# A fitted model's guesses for possibly hypothetical materials (not calculations)

| formula | space group | system | functional | ionization potential [eV] |
|---|---|---|---|---|
| Cu1 O2 Rb1(041) slab | No. 63 | from the bulk band edges | ML-DFT-r2SCAN | 4.48 |